| compound | symmetry | system | functional | remark | result |
|---|---|---|---|---|---|
| ordered YS0.2Se0.8 | No. 71 | - | ML-r2SCAN+rVV10 | - | heat of formation -2.08 eV per atom |
| Bi4InTe7 | P-3m1 | - | ML-r2SCAN+rVV10 | - | predicted band gap Eg 0.00 eV |
| Ra2GdNbO6 | No. 225 | - | ML-DFT-r2SCAN | - | hole effective mass mp* 2.24 m_0 |
| Fd-3m La2Zr2O7(110) deposited on P-3m1 Mg3Nb6O11(01-12) | - | - | ML-r2SCAN+rVV10 | this method failed a lab check | ideal work of separation (W_sep) 1.52 J/m² |
| Ba3Al2AsPbCl11 | P-1 | - | ML-r2SCAN and r2SCAN+rVV10 | - | static dielectric constant κ 10.1 |
| Zn4HgS5 | I-4m2 | Hg on Zn's site, in the growth that favours it most | ML-r2SCAN with HSE06 band edges | further charges may be stable | formation energy with the Fermi level at midgap 0.15 eV |
| WOF | P3m1 | - | ML-r2SCAN+U+rVV10 | - | hole effective mass mp* 4.4 m_0 |
| Pnma Na2S5(110) deposited on I-42d AgInS2(101) | - | - | ML-r2SCAN+rVV10 | this method failed a lab check | ideal work of separation (W_sep) 0.46 J/m² |
| ZrAg contact on SiGe(100) | - | - | ML-r2SCAN with HSE06 band edges | this method failed a lab check | n-type barrier height 0.45 eV |
| Li4Mg3Zr2O9 (101) surface | No. 12 | - | ML-DFT-r2SCAN | - | VBM depth below vacuum 5.41 eV |
| Hf4Zn2O | C2/m | (113) surface | ML-DFT-r2SCAN | - | surface energy σ 1.79 J/m² |
| In2MoN2 (10-10) surface | No. 194 | - | ML-RPBE | - | energy of adsorption of CO (GGA-RPBE) -0.53 eV |